A fitted model's guesses for real and hypothetical materials (not first-principles results)

crystal & method & remark & n-type barrier height [eV] \\
\hline
Nb₂GaC(0001) on a SrNiF₆(112̄0) substrate & ML-r²SCAN+rVV10 with HSE06 band edges & this method failed a lab check & 0.51 \\
Fm-3m Co2FeAl(100) on Fd-3m HgAl2O4(100), fit 2 & ML-r²SCAN+rVV10 with HSE06 band edges & this method failed a lab check & 0.59 \\
Cu(111) on a TeO₃(0001) substrate & ML-r²SCAN+rVV10 with HSE06 band edges & this method failed a lab check & -0.02 \\
Fm-3m Pd(111) on Pnma Sr3GeO(100) & ML-r²SCAN+rVV10 with HSE06 band edges & this method failed a lab check & 0.82 \\
TaN(101̄1) [P6̄2m] on a SrTe(100) substrate & ML-r²SCAN+rVV10 with HSE06 band edges & this method failed a lab check & 0.69 \\
P4/mmm NbRu(101) on P4mm PbTiO3(100) & ML-r²SCAN+rVV10 with HSE06 band edges & this method failed a lab check & 0.29 \\
Im-3m V(110) on Fd-3m MgIn2S4(100) & ML-r²SCAN+rVV10 with HSE06 band edges & this method failed a lab check & 0.30 \\
Re(0001) on a HgCdO₂(111̄) substrate, lattice match 2 & ML-r²SCAN+rVV10 with HSE06 band edges & this method failed a lab check & 0.01 \\
I4/mmm MoSi2(001) on Fm-3m OsS(100), fit 2 & ML-r²SCAN+rVV10 with HSE06 band edges & this method failed a lab check & 0.77 \\
ScS(100) on a Bi₂Se₃O₁₀(110) substrate & ML-r²SCAN+rVV10 with HSE06 band edges & this method failed a lab check & 0.71 \\
Cu₂SnTe₃(010) on a cubic ZnS(111)A substrate & ML-r²SCAN+rVV10 with HSE06 band edges & this method failed a lab check & 1.74 \\
YGa₂(0001) on a ScAlN₂(010) [wurtzite (10-10)] substrate & ML-r²SCAN+rVV10 with HSE06 band edges & this method failed a lab check & 1.65 \\
Pnma IrSi(011) on F-43m BeTe(110) & ML-r²SCAN+rVV10 with HSE06 band edges & this method failed a lab check & 1.67 \\
Ti₂O(011̄1) on a ZnIn₂O₄(111) [Fd3̄m] substrate & ML-r²SCAN+rVV10 with HSE06 band edges & this method failed a lab check & -0.57 \\
Hf₃Ge₂(100) on a RuP₂(010) substrate & ML-r²SCAN+rVV10 with HSE06 band edges & this method failed a lab check & 0.00 \\
SrMg(111) on a BeSe(110) substrate, lattice match 2 & ML-r²SCAN+rVV10 with HSE06 band edges & this method failed a lab check & 0.99 \\
TiSi₂(021) [Cmcm] on a Sr₄P₂O(001) substrate & ML-r²SCAN+rVV10 with HSE06 band edges & this method failed a lab check & 0.57 \\
As(0001) on a KAuO₂(011) substrate, lattice match 2 & ML-r²SCAN+rVV10 with HSE06 band edges & this method failed a lab check & 0.84 \\
Ti₃InN(100) on an YVO₄(100) substrate & ML-r²SCAN+rVV10 with HSE06 band edges & this method failed a lab check & 0.40 \\
Fe₂B(101) on a rhombohedral GeTe(112̄0) substrate & ML-r²SCAN+rVV10 with HSE06 band edges & this method failed a lab check & 0.59 \\
Nb(110) on a CaSnF₆(112̄0) substrate, lattice match 2 & ML-r²SCAN+rVV10 with HSE06 band edges & this method failed a lab check & 0.85 \\
HoTe(100) on a SnSb₂Te₄(0001) substrate & ML-r²SCAN+rVV10 with HSE06 band edges & this method failed a lab check; 4f levels left out & -0.34 \\
MnAl(001) on a CaPtO₃(110) substrate & ML-r²SCAN+rVV10 with HSE06 band edges & this method failed a lab check & 2.04 \\
Pd(111) on a ZnO(101̄0) substrate & ML-r²SCAN+rVV10 with HSE06 band edges & this method failed a lab check & 0.61 \\